These calculated values have been blurred a little, so none is exact

A pair made of the W vacancy and substitutional P on the Se site (VW–PSe) in 2H-WSe2 was studied in approximate HSE06 (remark: P_Se–v_W(0) can rearrange into a lower defect; P_Se–v_W can rearrange into a lower defect), where its binding energy (positive if they attract) (between neutral defects) equals 1.28 eV.

Within approximate HSE06, a pair made of the C vacancy and substitutional N on the C site (VC–NC) in 4H-SiC in P6_3mc, No. 186 is found to have a binding energy (positive if they attract) (Fermi level at mid-gap) of 0.03 eV.

H migration by the interstitial mechanism in Al2O3 in R-3c (corundum, charge -1) was studied in approximate r2SCAN, where its migration barrier (in all three dimensions) equals 0.88 eV.

A pair made of the F interstitial and substitutional O on the N site (F_i–O_N) in hexagonal GaN was studied in approximate HSE06 (remark: O_N–F_i(+2) can rearrange into a lower defect; F_i can rearrange into a lower defect), where its binding energy (positive if they attract) (O_N(+1) + F_i(+1) → O_N–F_i(+2)) equals -0.21 eV.

Within approximate HSE06, Ca on Al's site next to Mg on Al's site in wurtzite AlN in P63mc is found to have a binding energy (positive if they attract) (between neutral defects) of 0.74 eV.

Co migration by the vacancy mechanism in NiSi2 in Fm-3m (fluorite-type, on Ni's site, paired with a vacancy of Ni) was studied in approximate r2SCAN (remark: The final single points moved r2SCAN's barrier by +0.30 eV, so it depends on the k-points, or on which electronic state a run finds; In r2SCAN the search met a form with two or more host atoms on other elements' sites, 2.0 eV under the path's top; The r2SCAN search in 96 sites also met a path whose top is at only about 3.0 eV), where its migration barrier (in all three dimensions) equals 4.34 eV.

Within approximate HSE06, migration of the Zn interstitial in ordered ferroelectric HfZrO4 (doubly positive) is found to have a migration barrier (along [1 0 0]) of 1.7 eV.

Within approximate r2SCAN, migration of the S interstitial in monoclinic HfO2 (doubly positive) is found to have a migration barrier (within the (1 0 0) plane) of 2.08 eV.

Within approximate HSE06, a pair made of the O interstitial and In on a lattice site (O_i–In_Si) in diamond cubic Si is found to have a transition level above valence band (0/-1) of 0.32 eV.

A pair made of the H interstitial and Sn on a lattice site (H_i–Sn_C) in cubic diamond (C) was studied in approximate HSE06, where its binding energy (positive if they attract) (Fermi level at the conduction band's bottom) equals 0.06 eV.

Interstitial H next to interstitial H in rutile TiO2 in P42/mnm was studied in approximate HSE06 (remark: sensitive to the host's soft mode), where its transition level above valence band (+2/0) equals 3.52 eV.

Within approximate HSE06, a pair made of substitutional Mg on the Si site and substitutional Al on the Si site (MgSi–AlSi) in alpha-quartz SiO2 is found to have a transition level below conduction band (-1/-2) of 4.82 eV.

Within approximate HSE06, N on O's site in rutile GeO2 in P42/mnm is found to have a transition level above valence band (0/-1) of 2.14 eV.

Within approximate HSE06, a pair made of the In vacancy and substitutional Cd on the In site (VIn–CdIn) in zinc-blende InP in F-43m, No. 216 (remark: Cd_In–v_In(0) can rearrange into a lower defect; the host may rearrange around Cd_In–v_In(0); Cd_In–v_In can rearrange into a lower defect; v_In(0) can rearrange into a lower defect; the host may rearrange around v_In(0); v_In can rearrange into a lower defect) is found to have a binding energy (positive if they attract) (between neutral defects) of 2.09 eV.

Migration of the Sb interstitial in tetragonal SrTiO3 (triply positive) was studied in approximate HSE06 (remark: At the highest saddle the closed shell isn't the lowest electronic state), where its migration barrier (in all three dimensions) equals 2.1 eV.

Substitutional O on the F site (OF) in CaF2 in Fm-3m, No. 225 was studied in approximate HSE06 (remark: the host may rearrange around O_F(+2); the host may rearrange around O_F(+1)), where its transition level above valence band (+2/+1) equals 0.8 eV.

A pair made of substitutional Zr on the La site and substitutional Sr on the La site (ZrLa–SrLa) in A-La2O3 was studied in approximate HSE06, where its binding energy (positive if they attract) (Sr_La(-1) + Zr_La(-1) → Sr_La–Zr_La(-2)) equals -0.33 eV.

Migration of the Sb interstitial in rutile SnO2 (net charge +5) was studied in approximate r2SCAN (remark: In r2SCAN a form with the displaced host atom further from the guest, or the host further rearranged, lies up to 0.4 eV below the lowest compact form), where its migration barrier (along [0 0 1]) equals 1.77 eV.

Migration of the N_P–V_P pair in zinc-blende GaP (singly positive) was studied in approximate r2SCAN (remark: At the lowest form or the saddle a carrier is only weakly bound, and spreads over much of the supercell), where its migration barrier (in all three dimensions) equals 3.16 eV.

A pair made of substitutional Hf on the In site and substitutional F on the O site (HfIn–FO) in InGaZnO4 in P2/m, No. 10 (ordered alloy) was studied in approximate HSE06, where its binding energy (positive if they attract) (Fermi level at mid-gap) equals -0.14 eV.

Zr vacancy in ZrSiO4 in I41/amd was studied in approximate HSE06 (remark: the host may rearrange around v_Zr(0)), where its transition level above valence band (0/-2) equals 1.59 eV.

Within approximate HSE06, a pair made of the H interstitial and substitutional Mg on the Cu site (H_i–Mg_Cu) in cuprite Cu2O (remark: the host may rearrange around Mg_Cu–H_i(+1); the host may rearrange around Mg_Cu–H_i(0)) is found to have a transition level above valence band (+1/0) of 0.68 eV.

Within approximate HSE06, a pair made of substitutional Sr on the La site and substitutional Hf on the Al site (SrLa–HfAl) in rhombohedral LaAlO3 is found to have a binding energy (positive if they attract) (Hf_Al(+1) + Sr_La(-1) → Hf_Al–Sr_La(0)) of 0.27 eV.

Within approximate r2SCAN, migration of the S interstitial in orthorhombic YF3 (doubly negative) is found to have a migration barrier (within the (1 0 0) plane) of 0.86 eV.

Within approximate HSE06, a pair made of substitutional Ti on the Ga site and substitutional Li on the Ga site (TiGa–LiGa) in monoclinic Ga2O3 is found to have a transition level above valence band (+1/0) of 1.54 eV.

Within approximate HSE06, a pair made of the Mo vacancy and substitutional Ta on the Mo site (VMo–TaMo) in 2H-MoS2 in P6_3/mmc, No. 194 is found to have a transition level above valence band (0/-1) of 0.08 eV.

Cl migration by the vacancy mechanism in SnO in P4/nmm (tetragonal, on O's site, paired with a vacancy of O, charge +3) was studied in approximate r2SCAN (remark: The lowest form's or the saddle's largest moves, in the smaller cell and then in HSE06, add up to over 0.8 Å, so HSE06's value is less sure), where its migration barrier (within the (0 0 1) plane) equals 0.65 eV.

Within approximate HSE06, Ga on Zn's site next to a vacancy of Zn in wurtzite ZnO in P63mc is found to have a transition level below conduction band (0/-1) of 1.78 eV.

Within approximate HSE06, Li on Zn's site next to Li on Zn's site in zinc-blende ZnSe in F-43m is found to have a binding energy (positive if they attract) (between neutral defects) of 0.58 eV.

A pair made of substitutional N on the O site and substitutional F on the O site (NO–FO) in bixbyite Sc2O3 was studied in approximate HSE06, where its transition level above valence band (+3/+2) equals 1.49 eV.

Within approximate HSE06, P on Ge's site next to S on Ge's site in diamond-cubic Ge in Fd-3m is found to have a binding energy (positive if they attract) (P_Ge(+1) + S_Ge(0) → P_Ge–S_Ge(+1)) of 0.98 eV.

Within approximate HSE06, a pair made of the O interstitial and the Ge vacancy (O_i–V_Ge) in zinc-blende SiGe in F-43m, No. 216 (ordered alloy) (remark: v_Ge–O_i can rearrange into a lower defect; v_Ge(0) can rearrange into a lower defect) is found to have a binding energy (positive if they attract) (v_Ge(0) + O_i(0) → v_Ge–O_i(0)) of 2.98 eV.